Estimates from a network trained on simulations for materials that may not exist (not first-principles results)

| Crystal | Symmetry | Case | Method | Remark | Result |
|---|---|---|---|---|---|
| tetragonal Sn3 Ti1(110) slab | P4$_2$/mnm, no. 136 | - | ML-DFT (r2SCAN) | - | E$_{vac}$ − E$_F$ 4.25 eV |
| film of Al$_3$Ta on SiO$_2$ | - | - | ML-DFT (r2SCAN) | a learned potential made the glass; this method failed a lab check | WF_eff 3.98 eV |
| HfZn2 | Pnma | - | ML-DFT (r2SCAN) | - | intraband plasma frequency 3.28 eV |
| film of largely disordered Al$_3$Cd on ZrO$_2$ | - | - | ML-DFT (r2SCAN) | a learned potential made the glass | rigid work of separation 2.10 J/m² |
| monoclinic Bi5 In4 K12 Pu9 S32 | P2/m, no. 10 | Pu on the S site ($\mathrm{Pu_{S}}$) | ML-DD-RSH-CAM | further charges may be stable | (0/1-) level relative to the valence band maximum 1.73 eV |
| melt-quenched amorphous Si-B-Al-O-N (cation ratio Si:B:Al = 81:12:7, N/(N+O) = 0.1) | - | - | ML-DFT (r2SCAN) | a learned potential made the glass | static dielectric constant 4.22 |
| tetragonal H7 Mg2 Rb3 | I4/mmm, no. 139 | - | ML-DFT (r2SCAN) | - | estimated energy gap 3.77 eV |
| tetragonal Cu1 Pt6 Zr1 | P4/mmm, no. 123 | - | ML-DFT (r2SCAN) | - | estimated energy gap 0.00 eV |
| film of crystalline Cu on ZrO$_2$, with 4.5 interfacial O atoms per nm² | - | - | ML-DFT (r2SCAN) | a learned potential made the glass; this method failed a lab check | WF_eff 5.38 eV |
| Li-doped Rh at 450 K | - | - | ML-DFT (r2SCAN) | - | free energy of solute segregation to grain boundaries -0.29 eV |
| trigonal Bi2 C6 Ti9 | P$\bar{3}$1m, no. 162 | - | ML-DFT (r2SCAN) | - | formation enthalpy -0.77 eV atom⁻¹ |
| HfCoIn | P-62m | - | ML-r2SCAN+rVV10 | - | shear elastic modulus 64 GPa |
| CoO | Pca21 | interstitial Co, in the growth that favours it most | ML-r2SCAN+rVV10 with HSE06 band edges | further charges may be stable | formation energy with the Fermi level at midgap 2.82 eV |
| melt-quenched amorphous Ge–Sb–Se–S (43 at.% Ge, 9 at.% Sb, 35 at.% Se and 13 at.% S) | - | - | ML-r2SCAN+rVV10 | a learned potential made the glass | formation energy -0.11 eV atom⁻¹ |
| tetragonal silver aluminum ditelluride(001) slab | I$\bar{4}$2d, no. 122 | from the bulk band edges | ML-hybrid DFT (HSE06) | - | ionisation energy 5.92 eV |
| In(001) on AlSb(111)B | - | - | ML-r2SCAN+rVV10 | this method failed a lab check | W$_{sep}$ 1.00 J/m² |